Estimates, from a fitted model

ML-estimated band gap [eV]:
Tl4B3Pb10I3O15 | 2.72
Ag0.1Rb0.9PPbO4 | 3.75
KEuHfSe4 | 1.06
Cd3Si2N4Cl2 (Pca21) | 3.05
Mg0.9Sn0.1O | 5.93
Cs2Al2SiS6 | 4.14
PbSc3LiSe6 | 1.25
Na0.02K0.98AsSe2 | 1.82
Na3PO4 | 6.14
Ba0.03Pb0.97O | 2.35
AuGa5P2 | 0.94
SnCu2Tl2Se4 | 1.04
Mo2Eu5O12 | 2.10
Ru2Co2O7 | 0.40
TlPH4F4 | 5.63
Nd0.4Lu0.6PO4 (I41/amd) | 8.12
Pb0.82Sn0.2Se0.8Te0.18 | 0.10
Nb4Na2S4O19 | 3.46
Hf0.46Te0.54S3 | 1.63
YZn9N7 | 1.76
La8I2Se11 | 2.14
SnMgP2 | 1.92
ZnEuSiS4 | 2.69
InP0.75Sb0.25 | 0.89